Learned estimates of DFT results for real and hypothetical materials

[ML-r2SCAN with HSE06's shift] AlSiON glass (23 at.% Al, 18 at.% Si, 36 at.% O and 23 at.% N) (remark: a learned potential made the glass; this method failed a lab check): refractive index (633 nm) = 1.792
[ML-r2SCAN with HSE06's shift] SiYCaON glass (35.25 at.% Si, 2.71 at.% Y, 0.77 at.% Ca, 33.08 at.% O and 28.18 at.% N) (remark: a learned potential made the glass; this method failed a lab check): refractive index (633 nm) = 1.782
[ML-r2SCAN with HSE06's shift] amorphous Zr41P35Ti24 oxide (remark: a learned potential made the glass; this method failed a lab check): refractive index (633 nm) = 1.958
[ML-r2SCAN with HSE06's shift] lanthanum titanium niobium oxide glass (Ti/(La+Ti+Nb) = 0.29, Nb/(La+Ti+Nb) = 0.24) (remark: a learned potential made the glass; this method failed a lab check): refractive index (633 nm) = 2.144
[ML-r2SCAN with HSE06's shift] amorphous Lu43Hf41La9Si7 oxide (remark: a learned potential made the glass; this method failed a lab check): refractive index (633 nm) = 1.993
[ML-r2SCAN with HSE06's shift] amorphous Hf52Nb23Y20Zr5 oxide (remark: a learned potential made the glass; this method failed a lab check): refractive index (633 nm) = 2.120
[ML-r2SCAN with HSE06's shift] amorphous W82Pd18 oxynitride with 73% N (remark: a learned potential made the glass; this method failed a lab check): refractive index (633 nm) = 2.508
[ML-r2SCAN with HSE06's shift] gallium germanium oxide glass (Ga0.84Ge0.16O1.58) (remark: a learned potential made the glass; this method failed a lab check): refractive index (633 nm) = 1.868
[ML-r2SCAN with HSE06's shift] lanthanum aluminum titanium oxide glass (Al/(La+Al+Ti) = 0.3, Ti/(La+Al+Ti) = 0.19) (remark: a learned potential made the glass; this method failed a lab check): refractive index (633 nm) = 1.995
[ML-r2SCAN with HSE06's shift] TiSiON glass (24.6 at.% Ti, 13.8 at.% Si, 30.8 at.% O and 30.8 at.% N) (remark: a learned potential made the glass; this method failed a lab check): refractive index (633 nm) = 2.435
[ML-r2SCAN with HSE06's shift] HfSiZrON glass (16.7 at.% Hf, 15.6 at.% Si, 4 at.% Zr, 45.9 at.% O and 17.8 at.% N) (remark: a learned potential made the glass; this method failed a lab check): refractive index (633 nm) = 2.050
[ML-r2SCAN with HSE06's shift] strontium calcium oxide glass (Sr0.63Ca0.37O) (remark: a learned potential made the glass; this method failed a lab check): refractive index (633 nm) = 1.878
[ML-r2SCAN with HSE06's shift] SiC glass (atomic ratio Si:C = 77:23, ρ = 2.389 g/cm³) (remark: a learned potential made the glass; this method failed a lab check): refractive index (633 nm) = 3.77
[ML-r2SCAN with HSE06's shift] silicon phosphorus aluminum oxide glass (P/(Si+P+Al) = 0.18, Al/(Si+P+Al) = 0.11) (remark: a learned potential made the glass; this method failed a lab check): refractive index (633 nm) = 1.475
[ML-r2SCAN with HSE06's shift] tantalum yttrium aluminum oxide glass (Ta0.77Y0.14Al0.09O2.27) (remark: a learned potential made the glass; this method failed a lab check): refractive index (633 nm) = 2.050
[ML-r2SCAN with HSE06's shift] tin hafnium zinc oxide glass (Sn0.82Hf0.11Zn0.07O1.93) (remark: a learned potential made the glass; this method failed a lab check): refractive index (633 nm) = 2.070